Machine-learning estimates, not calculations

GaSb in F-43m, Co migration by the interstitial mechanism, zinc-blende, charge +1 / estimated r2SCAN meta-GGA / migration barrier: 0.51 eV
orthorhombic YF3, Ge hopping between interstitial positions, 4+ charge state / estimated r2SCAN meta-GGA / migration barrier: 1.92 eV
fluorite-type NiSi2, diffusion of Si-site Pt via Si vacancies / estimated r2SCAN meta-GGA / migration barrier: 1.89 eV
ordered zinc-blende In0.5Ga0.5As, Lu hopping between interstitial positions, 3+ charge state / surrogate r2SCAN meta-GGA / migration barrier: 1.39 eV
zinc-blende ZnTe, C hopping between interstitial positions, 2+ charge state / ML-estimated HSE06 hybrid DFT / migration barrier: 0.86 eV
wurtzite AlN, Cr hopping between interstitial positions, 1+ charge state / surrogate r2SCAN meta-GGA / migration barrier: 2.13 eV
ZnS in F-43m, Zr migration by the vacancy mechanism, zinc-blende, on Zn's site, paired with a vacancy of Zn, charge -2 / ML-estimated r2SCAN meta-GGA / migration barrier: 1.62 eV
wurtzite BeO, Au hopping between interstitial positions, 1- charge state / ML-estimated r2SCAN meta-GGA / migration barrier: 1.13 eV
diamond-cubic Ge, diffusion of Ge-site Si via Ge vacancies, 2- charge state / ML-predicted HSE06 hybrid DFT / migration barrier: 1.35 eV
tetragonal ZrO2, diffusion of Zr-site In via Zr vacancies, 5- charge state / ML-estimated r2SCAN meta-GGA / migration barrier: 2.72 eV
zinc-blende GaAs, Ta hopping between interstitial positions, 1+ charge state / surrogate HSE06 hybrid DFT / migration barrier: 1.64 eV
fluorite-type CoSi2, diffusion of Si-site Cu via Si vacancies / surrogate r2SCAN meta-GGA / migration barrier: 1.68 eV
corundum Al2O3, N hopping between interstitial positions, 1+ charge state / ML-estimated r2SCAN meta-GGA / migration barrier: 2.59 eV
ordered zinc-blende Si0.5Ge0.5, La hopping between interstitial positions, 1+ charge state / ML-estimated HSE06 hybrid DFT / migration barrier: 1.76 eV
ordered ferroelectric Hf0.5Zr0.5O2, Cu hopping between interstitial positions, neutral charge state / estimated r2SCAN meta-GGA / migration barrier: 1.25 eV
ordered crystalline InGaZnO4, vanadium hopping between interstitial positions, 5+ charge state / ML-HSE06 hybrid DFT / migration barrier: 1.62 eV
bixbyite Sc2O3, Ta hopping between interstitial positions, 5+ charge state / ML-predicted r2SCAN meta-GGA / migration barrier: 2.57 eV
rock-salt MgO, Cl hopping between interstitial positions, 1- charge state / surrogate r2SCAN meta-GGA / migration barrier: 1.46 eV
Cu2O in Pn-3m, Sn migration by the interstitial mechanism, cuprite, charge +4 / ML-r2SCAN meta-GGA / migration barrier: 1.12 eV
diamond-cubic C, Ti hopping between interstitial positions, 4+ charge state / ML-estimated r2SCAN meta-GGA / migration barrier: 2.39 eV
3C-SiC, As hopping between interstitial positions, 3+ charge state / estimated HSE06 hybrid DFT / migration barrier: 3.34 eV
fluorite-type CaF2, diffusion of Ca-site Si via Ca vacancies, neutral charge state / ML-predicted r2SCAN meta-GGA / migration barrier: 1.99 eV
fcc Al, diffusion of Al-site Cu via Al vacancies / ML-r2SCAN meta-GGA / migration barrier: 0.84 eV
TaC in Fm-3m, Ga migration by the vacancy mechanism, rock-salt, on C's site, paired with a vacancy of C / ML-predicted r2SCAN meta-GGA / migration barrier: 5.84 eV